P-6m2 NbN(10-10)/Pmn21 Ag3PS4(100) interface
functional: ML-r2SCAN+rVV10 with HSE06 band edges
remark: this method failed a lab check
n-type SBH: 1.7 eV